According to ML-HSE06, CaF<sub>6</sub>Ti in P6mm has a predicted band gap of 7.2 eV.